Task: estimate the ML-HSE06 result for NaSb3N6 (I-4, No. 82).
Answer: formation energy 0.26 eV/atom

Task: estimate the ML-r2SCAN result for K2GeO3 (Cmc2_1, No. 36).
Answer: predicted VBM–CBM gap 3.88 eV

Task: estimate the ML-r2SCAN, quasi-harmonic to first order result for Ca4Co4B8Pt3Rh (I-4m2, No. 119).
Answer: r2SCAN-calculated average linear thermal expansivity at T = 300 K 8.2 ×10⁻⁶ K⁻¹

Task: estimate the ML-r2SCAN result for Pd3Sn(100) (Cmc2_1, No. 36).
Answer: r²SCAN adsorption energy of NH3 -0.77 eV

Task: estimate the ML-r2SCAN result for SrPtWO6(2-1-12) (P312, No. 149).
Answer: IP 5.90 eV

Task: estimate the ML-r2SCAN with HSE06 band edges result for the point defect As_O in Lu2Ti4O11 (C2/c, No. 15) (in the growth that favours it most) (remark: further charges may be stable).
Answer: formation energy for E_F in the middle of the band gap 1.92 eV

Task: estimate the ML-r2SCAN+rVV10 result for AgCSeO3F3 (R-3, No. 148).
Answer: predicted VBM–CBM gap 2.30 eV

Q: What does ML-r2SCAN give for SrCa3Pd4 (P4/mmm)?
A: The ħω_p is 3.94 eV.

Q: What does ML-r2SCAN give for Ba4PtS3(103) (I4/mmm, No. 139)?
A: The surface energy is 0.47 J/m².

Q: What does ML-r2SCAN give for Rh5MoB9 (Cmcm, No. 63)?
A: The predicted VBM–CBM gap is 0.00 eV.

Task: estimate the ML-r2SCAN result for Mg3La/SiGe(001).
Answer: interfacial energy σ -0.40 J/m²

Q: What does ML-r2SCAN give for largely disordered PtZr in contact with a-SiO2 (remark: a learned potential made the glass)?
A: The unrelaxed work of separation is 2.71 J/m².